Machine-learning estimates, not calculations

With ML-HSE06, we obtain for the complex formed by an arsenic atom occupying an oxygen lattice site and an aluminum atom occupying a hafnium lattice site in ferroelectric orthorhombic HfO2 (remark: shallow levels aren't counted) a (4+/2+) defect level above the top of the valence band of 2.08 eV. Calculations on interstitial palladium diffusion in corundum Al2O3 (space group R-3c, #167) (q=+1) with ML-HSE06 yield a migration barrier of 1.93 eV.